Machine-learning estimates for known or invented materials (not calculations)

Q: What does ML-GW (G0W0@r2SCAN) give for MgCd2P2 (P-3m1)?
A: The estimated smallest direct gap is 1.50 eV.

Q: What does ML-HSE06 hybrid DFT give for CaF$_4$Hg (Pm)?
A: The estimated smallest direct gap is 4.32 eV.

Task: estimate the ML-r2SCAN+rVV10 result for C12H8P2O6U (Cc).
Answer: estimated smallest direct gap 2.28 eV

Task: estimate the ML-HSE06 hybrid DFT result for Fe$_{12}$Li$_{12}$O$_{48}$SeTe$_7$ (R$\bar{3}$).
Answer: estimated smallest direct gap 3.19 eV